These calculated values have been blurred a little, so none is exact.

System: an interfacial Pb_Ge or Pb_Si defect in the Si0.5Ge0.5/Si(001) heterostructure (at a coverage of 1.69 × 10¹⁴ atoms cm⁻²) (remark: the alloy is an ordered stand-in); functional: approximate r²SCAN; energy difference ΔE (Si site in the bulk-like region of Si0.5Ge0.5 minus main interfacial site): about 0.1 eV.
Our approximate r²SCAN estimate of the substitutional impurity energy in the seventh atomic plane of germanium, referenced to the principal interface site for the GaAs/Ge(001) heterojunction with P replacing an interfacial Ge atom (at a coverage of 1.55 × 10¹⁴ atoms cm⁻²) is 0.22 eV.
If approximate r²SCAN is used for Be_Ge or Be_Si at the Si0.5Ge0.5/Ge(001) heterointerface (at a coverage of 1.55 × 10¹⁴ atoms cm⁻²) (remark: the alloy is an ordered stand-in), the resulting energy on the Si site in the first atomic layer of Si0.5Ge0.5 relative to the main interface site is 0.15 eV.
Property: energy difference ΔE (Ga site in the bulk-like region of GaAs minus main interfacial site); system: Al- or Ga-site Sn at the AlAs-on-GaAs(001) interface (at a coverage of 1.56 × 10¹⁴ atoms cm⁻²); approximate r²SCAN value: 0.05 eV.
Using approximate r²SCAN, we find that the energy difference ΔE (Al site in the bulk-like region of AlAs minus main interfacial site) for Al- or Ga-site In at the AlAs-on-GaAs(001) interface (at a coverage of 1.56 × 10¹⁴ atoms cm⁻²) is 0.04 eV.
The approximate HSE site energy for As-site substitution in the third atomic plane of GaAs (referenced to the main interfacial site) for Bi in place of As at the interface of AlAs on GaAs(001) (1.56×10¹⁴ per cm²) is about 0.0 eV.
Approximate r²SCAN | the GaAs/Ge(001) heterojunction with Be replacing an interfacial Ge atom (at a coverage of 1.55 × 10¹⁴ atoms cm⁻²) | energy with respect to the main interfacial site when replacing Ge in the germanium interior | about 0.61 eV
The approximate r²SCAN data give the substitutional impurity energy in the second atomic plane of germanium, referenced to the principal interface site for B_Ge or B_Si at the Si0.5Ge0.5/Ge(001) heterointerface (at a coverage of 1.55 × 10¹⁴ atoms cm⁻²) (remark: the alloy is an ordered stand-in) as about 0.1 eV.
When the Si-on-Si0.75Ge0.25(001) heterojunction with Mg incorporated on an interfacial Ge or Si lattice site (at a coverage of 1.66 × 10¹⁴ atoms cm⁻²) (remark: the alloy is an ordered stand-in) is treated with approximate HSE, the energy at the Si site in the second atomic layer of Si0.75Ge0.25 relative to the main interface site is 0.1 eV.
Entry for As in place of Ge or Si at the interface of Si0.75Ge0.25 on Si(110) (1.19×10¹⁴ per cm²) (remark: the alloy is an ordered stand-in): approximate r²SCAN energy difference ΔE (Ge site in the bulk-like region of Si0.75Ge0.25 minus main interfacial site) = about -0.1 eV.
Approximate HSE puts the energy difference ΔE (Ga site in the bulk-like region of In0.5Ga0.5As minus main interfacial site) for an interfacial Sc impurity occupying the Al, Ga or In site in the In0.5Al0.5As-on-In0.5Ga0.5As(001) heterostructure (at a coverage of 1.44 × 10¹⁴ atoms cm⁻²) at about 0.01 eV.
